| Crystal | Symmetry | Method | Remark | Result |
|---|---|---|---|---|
| Pr0.6Zr0.4O1.7/AlGaAs2 | - | ML-r2SCAN with hybrid band edges | a learned potential made the glass; this method failed a lab check; 4f levels left out | Ec(insulator) - Ec(semiconductor) 1.21 eV |
| SnGdSr3RbPoO7 | C2/m | ML-DFT (r2SCAN) | - | estimated band-gap energy 1.09 eV |